Crystal	Theory	Remark	Valence band offset (first layer relative to the second layer) [eV]
junction between Ba0.5Ca0.5Hf0.25Sn0.75O3 and KxNa1−xNbO3 (x = 0.5) on a (001) BaSn0.25Ti0.75O3 substrate	an ML model of a dielectric-dependent hybrid with spin–orbit coupling	this method failed a lab check	-0.7
junction between NaTaxSb1−xO3 (x = 0.25) and LaGaxIn1−xO3 (x = 0.5) on a (001) PbTiO3 substrate	an ML model of a dielectric-dependent hybrid with spin–orbit coupling	this method failed a lab check	-0.6
β-Al0.25Ga1.75O3/β-In0.5Ga1.5O3 on β-Ga2O3(010)	an ML model of a dielectric-dependent hybrid with spin–orbit coupling	this method failed a lab check	0.0
junction between SrSnxTi1−xO3 (x = 0.75) and BaHfxTi1−xO3 (x = 0.25) on a (001) LaScO3 substrate	an ML model of a dielectric-dependent hybrid with spin–orbit coupling	this method failed a lab check	-0.4
junction between PbSnO3 and KTaO3 on a (001) PbTiO3 substrate	an ML model of a dielectric-dependent hybrid with spin–orbit coupling	this method failed a lab check	0.7
junction between KTaxSb1−xO3 (x = 0.5) and CaZrxTi1−xO3 (x = 0.75) on a (001) AgNbO3 substrate	an ML model of a dielectric-dependent hybrid with spin–orbit coupling	this method failed a lab check	-0.4
junction between β-(AlxIn1−x)2O3 (x = 0.75) and β-Al0.25In0.25Ga1.5O3 on a (010) β-In0.25Ga1.75O3 substrate	an ML model of a dielectric-dependent hybrid with spin–orbit coupling	this method failed a lab check	-0.3
Sr0.5Pb0.5SnO3/BiAl0.25Sc0.75O3 on AgSbO3(001)	an ML model of a dielectric-dependent hybrid with spin–orbit coupling	this method failed a lab check	-0.3
junction between BaxPb1−xSnO3 (x = 0.5) and BaZrxSn1−xO3 (x = 0.5) on a (001) KNbO3 substrate	an ML model of a dielectric-dependent hybrid with spin–orbit coupling	this method failed a lab check	0.6
junction between La0.5Y0.5Al0.5Sc0.5O3 and NaSbO3 on a (001) AgNbO3 substrate	an ML model of a dielectric-dependent hybrid with spin–orbit coupling	this method failed a lab check	0.6
junction between BaSnxGe1−xO3 (x = 0.5) and LaScO3 on a (001) LaGaO3 substrate	an ML model of a dielectric-dependent hybrid with spin–orbit coupling	this method failed a lab check	-0.4
BiAl0.5Sc0.5O3/BiAl0.75Ga0.25O3 on SrSn0.75Ti0.25O3(001)	an ML model of a dielectric-dependent hybrid with spin–orbit coupling	this method failed a lab check	-0.1
junction between YLuO3 and LaScO3 on a (001) SrTiO3 substrate	an ML model of a dielectric-dependent hybrid with spin–orbit coupling	this method failed a lab check	0.4
junction between PbTiO3 and K0.5Ag0.5Ta0.5Nb0.5O3 on a (001) Ba0.5Pb0.5ZrO3 substrate	an ML model of a dielectric-dependent hybrid with spin–orbit coupling	this method failed a lab check	0.6
β-Al1.5Ga0.5O3/β-Al0.75In0.5Ga0.75O3 on β-Ga2O3(−201)	an ML model of a dielectric-dependent hybrid with spin–orbit coupling	this method failed a lab check	-0.7
K0.5Ag0.5NbO3/Ba0.5Ca0.5ZrO3 on SrTiO3(001)	an ML model of a dielectric-dependent hybrid with spin–orbit coupling	this method failed a lab check	0.8
junction between SrZrxHf1−xO3 (x = 0.5) and SrHfO3 on a (001) NdGaO3 substrate	an ML model of a dielectric-dependent hybrid with spin–orbit coupling	this method failed a lab check	0.0
junction between β-(InxGa1−x)2O3 (x = 0.125) and β-(AlxGa1−x)2O3 (x = 0.375) on a (010) β-Al0.75In0.5Ga0.75O3 substrate	an ML model of a dielectric-dependent hybrid with spin–orbit coupling	this method failed a lab check	-0.1
junction between β-(AlxIn1−x)2O3 (x = 0.75) and β-AlxIn1−xGaO3 (x = 0.5) on a (−201) β-Ga2O3 substrate	an ML model of a dielectric-dependent hybrid with spin–orbit coupling	this method failed a lab check	-0.5
β-Al0.25Ga1.75O3/β-Al0.5In0.5GaO3 on β-Al0.5In0.5GaO3(010)	an ML model of a dielectric-dependent hybrid with spin–orbit coupling	this method failed a lab check	-0.1
junction between La0.5Bi0.5Al0.75Sc0.25O3 and SrxCa1−xHfO3 (x = 0.5) on a (001) LaScO3 substrate	an ML model of a dielectric-dependent hybrid with spin–orbit coupling	this method failed a lab check	0.8
junction between Y0.5Bi0.5Sc0.5In0.5O3 and Na0.5Ag0.5Nb0.25Sb0.75O3 on a (001) Ba0.5Sr0.5Zr0.75Sn0.25O3 substrate	an ML model of a dielectric-dependent hybrid with spin–orbit coupling	this method failed a lab check	0.4
junction between BiAlO3 and CaGeO3 on a (001) LaAl0.5In0.5O3 substrate	an ML model of a dielectric-dependent hybrid with spin–orbit coupling	this method failed a lab check	0.8
junction between SrxPb1−xTiO3 (x = 0.5) and NaTaO3 on a (001) Sr0.5Ca0.5Zr0.5Ti0.5O3 substrate	an ML model of a dielectric-dependent hybrid with spin–orbit coupling	this method failed a lab check	1.2